Estimates, from a fitted model

For each compound: ML-estimated band gap [eV]; ML-estimated polycrystalline Young's modulus [GPa]
Ba2Sc0.6Y0.4NbO6: 3.81 230
NiS5P2: 1.76 45
Lu0.64Pr0.36VO4: 3.46 130
Mn0.98Ti0.02Te2: 0.78 61
SbTeCl [Pnma]: 1.48 30
K2MnCd2Se4: 2.22 33
NiO0.76F0.24: 3.81 190
Rb2Ta0.75Sn0.25CuS4: 2.36 27
Li0.3Ag0.7GaSe2: 2.02 50
Ba2TaTlO6: 3.07 170
Tl2Cu2Zr0.6Hf0.4Se4: 1.03 48
La5Cu5.4Li0.6O4S7: 2.52 110
Mn0.33N2SiZn0.67: 3.94 250
Cu5.76Ag0.24PS5Cl: 2.20 65
Nd2MnGe2S6O: 2.34 72
B0.05Cr0.95NbO4: 2.45 250
ScAl(FeO3)2: 2.11 230
Ru0.4Pd0.6S1.95: 0.77 80
Ba6TiGa2O10Cl2: 4.04 90
CdK2GeTe3.6Se0.4: 1.44 24
KRbBaSe3: 1.95 27
Li0.01Ag0.99HoO2: 3.67 90
LiEuAsSe2.4S1.6: 1.49 38
FeCd3S4: 2.11 51